Task: estimate the ML-r2SCAN result for tetragonal BBa2CaFePtRh2 (P4/mmm, tetragonal).
Answer: resistivity times mean free path 44.5 ×10⁻¹⁶ Ω m²